Estimates for ideal, clean interfaces

{"compound": "Ni3P (110)/TiC (100) junction", "method": "surrogate r²SCAN+rVV10", "W_sep [J m⁻²]": 3.17}
{"compound": "Ti3Al (0001)/hexagonal C (0001) junction", "method": "surrogate r²SCAN+rVV10", "W_sep [J m⁻²]": 1.25}
{"compound": "CaTi2O4 (021)/Ga (111) junction", "method": "surrogate r²SCAN+rVV10", "W_sep [J m⁻²]": 2.33}
{"compound": "Sr2B2O5 (101)/NdAlO3 (10-14) junction", "method": "surrogate r²SCAN+rVV10", "W_sep [J m⁻²]": 1.03}
{"compound": "Pm-3m VTc(110) on Pm-3m Ba3SnO(100)", "method": "surrogate r²SCAN+rVV10", "W_sep [J m⁻²]": 2.21}
{"compound": "CoGe2 (110)/K2PtS2 (011) junction", "method": "surrogate r²SCAN+rVV10", "remark": "this method failed a lab check: work of separation", "W_sep [J m⁻²]": 1.03}
{"compound": "NbSb2 (001)/Pt2Ge (10-11) junction", "method": "surrogate r²SCAN+rVV10", "W_sep [J m⁻²]": 3.06}
{"compound": "NbAu2 (11-20)/Si3Ge (110) [diamond structure (100)] junction", "method": "surrogate r²SCAN+rVV10", "remark": "this method failed a lab check: work of separation", "W_sep [J m⁻²]": 2.89}
{"compound": "Mo2GaC (0001)/VNi3 (101) junction", "method": "surrogate r²SCAN+rVV10", "W_sep [J m⁻²]": 5.49}
{"compound": "ScAl3 (100)/rock-salt NbN (100) junction", "method": "surrogate r²SCAN+rVV10", "W_sep [J m⁻²]": 1.97}
{"compound": "K (100)/BeSe (110) junction", "method": "surrogate r²SCAN+rVV10", "remark": "this method failed a lab check: work of separation", "W_sep [J m⁻²]": 0.57}
{"compound": "K2S (110)/BiOF (001) junction", "method": "surrogate r²SCAN+rVV10", "W_sep [J m⁻²]": 0.44}